Estimates, from a fitted model

Each compound, then its ML-estimated coefficient of thermal expansion [10⁻⁶/K]
cubic Mn0.5Co0.5O (Fm-3m, no. 225): 12
Ni5SiSn2: 14
C4 Ga4 Si1: 8
N5 V6: 9
CoB2: 9
P42/mnm Al3Pd: 14
cubic Au0.8Nb0.2 (Fm-3m, no. 225): 13
Ru0.01Os0.99: 5.1
Ru(SO4)2: 17
C2/c Na2Ti2C4O13: 18
Rb0.98Fe0.4Co0.6O2: 16
V5GeZn2: 10
La0.85Ce0.15: 6.6
Ca2 O6 P1 Rh1: 10
As7 B1 Cd9: 13
Cu1 F6 Mo1: 21
La0.5Bi0.5Mn0.25Fe0.75O3.09: 10
tetragonal Sn0.99B0.01O2 (P4_2/mnm, no. 136): 3.8
Mo0.95Cr0.05As2: 10
I3 N1: 40
Si0.25Rh1.75: 9
trigonal Bi1 Fe1 Mo1 O6 (P-31c, no. 163): 8
KTa0.84Nb0.16O3: 7.4
B3 Dy1 O10 Sr4: 10